Estimates for ideal, clean interfaces

P-421m BaS3(100) on Fm-3m PbS(100) by ML-r2SCAN+rVV10 => work of separation W_sep 0.47 J m-2
P4/mmm Ba₂Nb₅O₉ (001)/P6₃/mmc Pt₂B (101̄0) junction by ML-r2SCAN+rVV10 => work of separation W_sep 1.89 J m-2
Fm3̄m PmPo (100)/P6̄m2 NbN (101̄2) junction by ML-r2SCAN+rVV10 => work of separation W_sep 2.29 J m-2
Fm3̄m Ni (110)/Pnma P₂O₅ (100) junction by ML-r2SCAN+rVV10 (remark: this method failed a lab check: work of separation) => work of separation W_sep 0.57 J m-2
Pnnm RuP₂ (010)/P6₃/mmc CuAlO₂ (112̄0) junction by ML-r2SCAN+rVV10 => work of separation W_sep 1.04 J m-2
Pd(111) on TaN(10−10) (tungsten carbide structure) by ML-r2SCAN+rVV10 (remark: this method has passed no lab check, and failed one on pairs that react) => work of separation W_sep 2.41 J m-2
R-3m Sb(0001) on Fd-3m Pd13Te3(111) by ML-r2SCAN+rVV10 => work of separation W_sep 1.94 J m-2
La(001) on BN(110) (zinc blende structure) by ML-r2SCAN+rVV10 (remark: this method failed its lab check) => work of separation W_sep 1.73 J m-2
Pmc2₁ AlGaN₂ (100) [wurtzite (11-20)]/I4̄2d CuBSe₂ (101) junction by ML-r2SCAN+rVV10 => work of separation W_sep 1.35 J m-2
Fm3̄m Ir (110)/P6₃/mmc ScTe (101̄3) junction by ML-r2SCAN+rVV10 => work of separation W_sep 3.93 J m-2
Im3̄m Fe (110)/I4/mmm WSi₂ (110) junction by ML-r2SCAN+rVV10 => work of separation W_sep 4.74 J m-2
Pm3̄m LaZn (110)/F4̄3m InSb (110) junction by ML-r2SCAN+rVV10 (remark: this method failed a lab check: work of separation) => work of separation W_sep 1.49 J m-2
Pnma Ru2Si(010) on P3221 SiO2(10-10) by ML-r2SCAN+rVV10 (remark: this method failed a lab check: work of separation) => work of separation W_sep 2.41 J m-2
Pnma SrRuO₃ (010)/P4/nmm LiOH (001) junction by ML-r2SCAN+rVV10 (remark: this method failed a lab check: work of separation) => work of separation W_sep 0.84 J m-2
Cmcm SrSn(001) on F-43m CdTe(110) by ML-r2SCAN+rVV10 (remark: this method failed a lab check: work of separation) => work of separation W_sep 0.65 J m-2
Fm3̄m Pb (111)/P3̄m1 TiTe₂ (0001) junction by ML-r2SCAN+rVV10 => work of separation W_sep 0.58 J m-2
P4₂/mnm SnO₂ (101)/Cmc2₁ Si₂N₂O (100) junction by ML-r2SCAN+rVV10 => work of separation W_sep 3.36 J m-2
Fm3̄m Cu (111)/Cmc2₁ Mg₂PN₃ (100) junction by ML-r2SCAN+rVV10 (remark: this method failed a lab check: work of separation) => work of separation W_sep 1.26 J m-2
I4/mmm MoSi₂ (001)/Fm3̄m KCl (100) junction by ML-r2SCAN+rVV10 (remark: this method failed a lab check: work of separation) => work of separation W_sep 0.31 J m-2
Pnma SrNbO₃ (101)/Fm3̄m YP (100) junction by ML-r2SCAN+rVV10 => work of separation W_sep 1.96 J m-2
Fm-3m Pd(110) on Fm-3m Ag(100) by ML-r2SCAN+rVV10 => work of separation W_sep 2.7 J m-2
Fd-3m HfW2(110) on Pnnm FeAs2(010) by ML-r2SCAN+rVV10 (remark: this method failed a lab check: work of separation) => work of separation W_sep 3.71 J m-2
P6/mmm YbSi₂ (112̄0)/Pm3̄n Mo₃Ge (100) junction by ML-r2SCAN+rVV10 => work of separation W_sep 2.96 J m-2
Pm3̄m HoTl (110)/I4̄2d AgAlS₂ (101) junction by ML-r2SCAN+rVV10 (remark: this method failed a lab check: work of separation) => work of separation W_sep 1.65 J m-2
Pm3̄m RbGeI₃ (100)/R3̄c Ga₂O₃ (011̄2) junction by ML-r2SCAN+rVV10 => work of separation W_sep 0.4 J m-2
Cmcm Gd₃NbO₇ (010)/Pn3̄m Ag₂O (100) junction by ML-r2SCAN+rVV10 => work of separation W_sep 1.65 J m-2
Fd-3m Bi2Ru2O7(111) on Pm-3n Nb3Sn(111) by ML-r2SCAN+rVV10 => work of separation W_sep 4.48 J m-2
Pm-3m ZrRu(110) on R3m NiS(10-11) by ML-r2SCAN+rVV10 => work of separation W_sep 3.1 J m-2
P6/mmm MgB₂ (101̄0)/P6₃/mmc WS₂ (0001) junction by ML-r2SCAN+rVV10 (remark: this method failed a lab check: work of separation) => work of separation W_sep 0.77 J m-2
Im3̄m Mo (110)/P6₃/mmc Ti₂AlN (0001) junction by ML-r2SCAN+rVV10 => work of separation W_sep 5.78 J m-2
F4̄3m NiMnSb (100)/Fm3̄m KCl (100) junction by ML-r2SCAN+rVV10 (remark: this method failed a lab check: work of separation) => work of separation W_sep 0.46 J m-2
R3̄m NaHoS₂ (0001)/F4̄3m GaAs (111)B junction by ML-r2SCAN+rVV10 => work of separation W_sep 0.81 J m-2